Estimates, from a fitted model

# ML-estimated formation enthalpy [eV atom⁻¹]; ML-estimated T_m [K]; ML-estimated characteristic Debye temperature [kelvin]; ML-estimated volume per atom [Å^3]
Zr₂Te: -0.81 2100 270 22.8
Pb₃Mg (Pm3̄m): -0.08 650 124 28.5
CeCo₂Ge: -0.55 1600 281 16.57
ZnTl₂Cl₄: -1.23 570 134 29.1
Cr₃Gd₂Li₈O₁₆: -2.40 1200 428 11.54
PbCo: 0.14 1100 249 18.46
CrTa: -0.06 2400 353 14.95
NdRb₂Cs₂ICl₆: -2.31 990 140 39.0
ScBr₃: -1.99 1000 165 30.5
Mo₁₃Gd: 0.02 2400 381 16.31
H3N2: -0.04 250 343 8.13
Ag3SbSe3: -0.18 740 116 24.0
BaPbB₂O₆ (R3̄): -2.36 1500 329 13.41
GaRb₃Se₃: -1.28 990 152 34.7
PrFO: -4.16 2300 385 15.18
SmNaF₄: -3.99 1200 359 13.31